Task: estimate the ML model of the study of adsorption in HSE06 (starting from r2SCAN's structures) result for Ba4Cd3ZnHf8O24(001) surface in P-1.
Answer: HSE06-calculated fluorine adsorption energy ΔE_F 1.80 eV

Task: estimate the ML model of the study of adsorption in HSE06 (starting from r2SCAN's structures) result for the (201) surface of Sn2OBr2 in Pmna.
Answer: E_ads of CO (HSE06) -0.01 eV

Task: estimate the ML-RPBE result for Rh4Zn2SnGa(112) surface in P4/mmm.
Answer: carbon adsorption energy calculated with the RPBE functional 2.63 eV

Task: estimate the ML model of the study of adsorption in HSE06 (starting from r2SCAN's structures) result for HfV(BO3)2(01-12) surface in R-3.
Answer: E_ads of H2O (HSE06) -0.96 eV